compound  space group  functional  efficiency of an ideal solar cell 0.5 μm thick by direct absorption [%]
Cs<sub>2</sub>PoCl<sub>6</sub>  Fm-3m  ML-r2SCAN+rVV10 shifted to the HSE06 gap  0
CsCeCl5  Pnn2  ML-r2SCAN+rVV10 shifted to the HSE06 gap  5
Rb<sub>3</sub>LiH<sub>6</sub>  Fm-3m  ML-r2SCAN shifted to the HSE06 gap  0
Cs4I3Cl  Cmmm  ML-r2SCAN+rVV10 shifted to the HSE06 gap  0
Rb3Bi3PuS8  R-3m  ML-r2SCAN+rVV10 shifted to the HSE06 gap  15
Tl<sub>3</sub>NpF<sub>8</sub>  I4/mmm  ML-r2SCAN shifted to the HSE06 gap  15
Tl<sub>6</sub>PdF<sub>8</sub>  P-31m  ML-r2SCAN shifted to the HSE06 gap  1
LaMnCd2Au3S6  Pbcn  ML-r2SCAN+rVV10 shifted to the HSE06 gap  12
Rb<sub>2</sub>CsAsF<sub>6</sub>  Fm-3m  ML-r2SCAN shifted to the HSE06 gap  0
Gd3InO6  Cmc21  ML-r2SCAN+U shifted to the HSE06 gap  0
SrSb<sub>2</sub>S<sub>4</sub>  P1  ML-r2SCAN+rVV10 shifted to the HSE06 gap  16
TeAs2  P1  ML-r2SCAN+rVV10 shifted to the HSE06 gap  22
Rb<sub>3</sub>YF<sub>6</sub>  Immm  ML-r2SCAN shifted to the HSE06 gap  0
K<sub>4</sub>CdPu<sub>3</sub>O<sub>12</sub>  Im-3m  ML-r2SCAN shifted to the HSE06 gap  14
PbRuO<sub>4</sub>F  C2/m  ML-r2SCAN shifted to the HSE06 gap  21
Ca<sub>7</sub>AlCoMoO<sub>12</sub>  P-1  ML-r2SCAN+U shifted to the HSE06 gap  12